At the ML-r2SCAN meta-GGA level, tetragonal TlMgNaP2 (P4/nmm) shows a static εr of 25.5.
According to ML-r2SCAN meta-GGA, K14Pb17O24 (P1) has a static εr of 12.0.
At the ML-r2SCAN meta-GGA level, HfTi2Au4Sb4 (I-42m) shows a static εr of 23.5.
At the ML-r2SCAN0 level, Sc3TaO7 (P21) shows a static εr of 24.5.
At the ML-r2SCAN and HSE06 level, tetragonal NbScO4 (I-42m) shows a static εr of 33.7.
At the ML-HSEsol level, triclinic Cu2MgCaTe3 (P-1) shows a static εr of 14.1.
According to ML-r2SCAN and r2SCAN+rVV10, monoclinic SnAl4MgSr2S11 (C2) has a static εr of 10.6.
At the ML-r2SCAN and PBEsol+U level, trigonal ZnCaTeS (P3m1) shows a static εr of 11.1.
According to ML-r2SCAN+rVV10, Sr17VS12O7 (Cm) has a static εr of 12.5.
At the ML-r2SCAN+U and HSE06 level, monoclinic Cr4V4Li3Na3O16 (Pm) shows a static εr of 15.6.
According to ML-HSE06 hybrid DFT, rhombohedral WBa3O6 (R3) has a static εr of 21.9.
At the ML-r2SCAN meta-GGA level, monoclinic Sr2Sb2O2Se3 (C2/m) shows a static εr of 85.